Rough figures, taken from calculations and perturbed at random

Crystal & Symmetry & System & Functional & Remark & Result \\
\hline
monoclinic hafnium oxide & P21/c & (Sn_Hf + S_O) complex & approximate HSE & a level of S_O–Sn_Hf may be missing & (0/2−) defect level above the top of the valence band 4.32 eV \\
hexagonal boron nitride & - & diffusion of interstitial Sn, q=0, unpaired electrons: 2 & approximate r²SCAN & - & migration barrier within the (0 0 1) plane 0.16 eV \\
monoclinic HfZrO4 (HZO) & Pc & (V_O + V_Hf) complex, ordered alloy phase & approximate HSE & v_Hf–v_O(-4) may not be converged & (3−/4−) defect level above the top of the valence band 5.02 eV \\
4H-silicon carbide & P63mc & (N_C + Cl_C) complex & approximate HSE & - & pairing energy (neutral pair from neutral constituents, energy released on pairing) 0.95 eV \\
Si (silicon) & - & (H_i + Se_Si) complex & approximate HSE & - & pairing energy (Se_Si^{×} + H_i^{•} -> (Se_Si-H_i)^{•}, energy released on pairing) 1.95 eV \\
monoclinic InGaZnO4 (IGZO) & P2/m & (Hf_In + Al_Ga) complex, ordered alloy phase & approximate HSE & - & pairing energy (neutral pair from neutral constituents, energy released on pairing) 0.77 eV \\
zinc-blende GaAs & F-43m & In on Ga's site next to Zn on Ga's site & approximate HSE & - & pairing energy (Fermi level at the valence band maximum, energy released on pairing) 0.43 eV \\
MgO (magnesium oxide) & - & diffusion of O-site N via O vacancies, q=+1 & approximate r²SCAN & - & 3D migration barrier 2.68 eV \\
ZnSe (zinc selenide) & - & (V_Zn + N_Se) complex & approximate HSE & N_Se–v_Zn can rearrange into a lower defect & (2−/3−) defect level above the top of the valence band 2.22 eV \\
HfSiO4 & I41/amd & Ga migration by the interstitial mechanism, zircon-type, charge +3 & approximate HSE & - & migration energy (E_m) parallel to [0 0 1] 0.53 eV \\
wurtzite beryllium oxide & P63mc & (V_Be + V_Be) complex & approximate HSE & v_Be–v_Be(-3) may not be converged; v_Be–v_Be can rearrange into a lower defect & pairing energy (V_Be′′ + V_Be′ -> (V_Be-V_Be)′′′, energy released on pairing) -0.4 eV \\
wurtzite GaN & P63mc & In on Ga's site next to P on N's site & approximate HSE & - & pairing energy (In_Ga^{×} + P_N^{•} + h⁺ -> (In_Ga-P_N)^{••}, energy released on pairing) -0.32 eV \\
zinc-blende SiGe & - & (F_i + F_i) complex, ordered alloy phase & approximate HSE & F_i–F_i(0) can rearrange into a lower defect; F_i can rearrange into a lower defect & pairing energy (neutral pair from neutral constituents, energy released on pairing) 2.03 eV \\
zinc-blende GaP & F-43m & O on P's site next to Te on P's site & approximate HSE & the host may rearrange around O_P–Te_P(0) & (2+/0) defect level above the top of the valence band 0.35 eV \\
bixbyite indium oxide & - & (F_i + Mo_In) complex & approximate HSE & Mo_In–F_i(+2) is lower with its parts further apart & (2+/+) defect level above the top of the valence band 2.4 eV \\
low quartz (silica) & - & point defect V_Si & approximate HSE & the host may rearrange around v_Si(-2); v_Si(-3) may not be converged & (2−/3−) defect level above the top of the valence band 4.91 eV \\
Al2O3 & C2/m & K migration by the interstitial mechanism, θ-phase, charge +1 & approximate r²SCAN & - & migration energy (E_m) parallel to [0 1 0] 0.87 eV \\
monoclinic zirconia & P21/c & (V_O + C_O) complex & approximate HSE & - & (−/2−) defect level below the bottom of the conduction band 0.35 eV \\
AlAs (aluminum arsenide) & - & (V_Al + O_As) complex & approximate HSE & v_Al can rearrange into a lower defect & pairing energy (neutral pair from neutral constituents, energy released on pairing) 2.56 eV \\
hexagonal lanthanum oxide & - & diffusion of interstitial Cl, q=-1 & approximate r²SCAN & In r2SCAN a form with the displaced host atom further from the guest, or the host further rearranged, lies up to 0.4 eV below the lowest compact form & migration barrier within the (0 0 1) plane 0.71 eV \\
β-gallium oxide & C2/m & (V_O + V_O) complex & approximate HSE & - & pairing energy (V_O^{×} + V_O^{×} -> (V_O-V_O)^{×}, energy released on pairing) 0.46 eV \\
2H-MoS2 & P63/mmc & Ti on Mo's site next to a vacancy of S & approximate HSE & - & pairing energy (neutral pair from neutral constituents, energy released on pairing) 0.82 eV \\
cubic Sc2O3 & Ia-3 & F on O's site next to a vacancy of O & approximate HSE & - & pairing energy (Fermi level at the host's own trapped hole's level, energy released on pairing) -0.5 eV \\
CdTe (cadmium telluride) & - & diffusion of interstitial In, q=+3 & approximate r²SCAN & In r2SCAN a form with the displaced host atom further from the guest, or the host further rearranged, lies up to 0.6 eV below the lowest compact form & 3D migration barrier 0.77 eV \\